Ag2Ge7Ir5Pd2 (space group #1) by ML-PBEsol with spin–orbit coupling -> intrinsic resistivity at 300 K 63 μΩ cm
Ag3Cu3O (space group Fd-3m) by ML-DFT (r2SCAN) -> mean linear CTE at room temperature 17 ppm/°C